43.9In2O3–34.5GeO2–21.6SnO2 glass (mol%) by ML-r2SCAN+rVV10 (remark: a learned potential made the glass) => density 6.29 g/cm³
Ga8In11Se81 glass by ML-r2SCAN+rVV10 (remark: a learned potential made the glass) => density 4.70 g/cm³
non-crystalline W58Zr16Ta15Mo11 by ML-r2SCAN (remark: a learned potential made the glass) => density 14.91 g/cm³
Hf0.57Al0.26Zr0.17O1.654N0.144 glass by ML-r2SCAN+rVV10 (remark: a learned potential made the glass) => density 7.59 g/cm³
31.2Bi2O3–61.1SiO2–7.6La2O3 glass (mol%) by ML-r2SCAN+rVV10 (remark: a learned potential made the glass) => density 6.01 g/cm³
Sb60Nb28Se12 glass by ML-r2SCAN+rVV10 (remark: a learned potential made the glass) => density 6.48 g/cm³
83Nb2O5–5.7La2O3–11.3SiO2 glass (mol%) by ML-r2SCAN+rVV10 (remark: a learned potential made the glass) => density 4.21 g/cm³
30.6Ta2O5–43.5SiO2–20.4ZrO2–5.4Y2O3 glass (mol%) by ML-r2SCAN+rVV10 (remark: a learned potential made the glass) => density 5.51 g/cm³
Si0.61Y0.21B0.18O1.358N0.298 glass by ML-r2SCAN+rVV10 (remark: a learned potential made the glass) => density 3.06 g/cm³
78SnO2–12.2Al2O3–9.8Ga2O3 glass (mol%) by ML-r2SCAN+rVV10 (remark: a learned potential made the glass) => density 5.93 g/cm³
amorphous Sb67Ge8Te25 by ML-r2SCAN+rVV10 (remark: a learned potential made the glass) => density 6.04 g/cm³
42SiO2–29GeO2–23WO3–6CaO glass (mol%) by ML-r2SCAN+rVV10 (remark: a learned potential made the glass) => density 3.66 g/cm³
Sb62Si11Ge8Te19 glass by ML-r2SCAN+rVV10 (remark: a learned potential made the glass) => density 5.68 g/cm³
amorphous Ge36Sb20Te44 by ML-r2SCAN+rVV10 (remark: a learned potential made the glass) => density 5.66 g/cm³
Ga24Te37S35Se4 glass by ML-r2SCAN+rVV10 (remark: a learned potential made the glass) => density 4.51 g/cm³
As14In8Se78 glass by ML-r2SCAN+rVV10 (remark: a learned potential made the glass) => density 4.56 g/cm³
Ge19P19S48Te14 glass by ML-r2SCAN+rVV10 (remark: a learned potential made the glass) => density 3.14 g/cm³
44.6Ta2O5–33.8HfO2–9.2Nb2O5–12.3MgO glass (mol%) by ML-r2SCAN+rVV10 (remark: a learned potential made the glass) => density 7.37 g/cm³
amorphous Si43Te35Se22 by ML-r2SCAN+rVV10 (remark: a learned potential made the glass) => density 3.83 g/cm³
Sc0.75Si0.25O0.813N0.542 glass by ML-r2SCAN+rVV10 (remark: a learned potential made the glass) => density 3.57 g/cm³
35.1Al2O3–47.3MgO–17.6SiO2 glass (mol%) by ML-r2SCAN+rVV10 (remark: a learned potential made the glass) => density 2.96 g/cm³
amorphous Ni55Mg45 oxide by ML-r2SCAN+rVV10 (remark: a learned potential made the glass) => density 4.36 g/cm³
Sn37Te12Si51 glass by ML-r2SCAN+rVV10 (remark: a learned potential made the glass) => density 4.69 g/cm³
94SiO2-6TeO2 glass (mol%) by ML-r2SCAN+rVV10 (remark: a learned potential made the glass) => density 2.43 g/cm³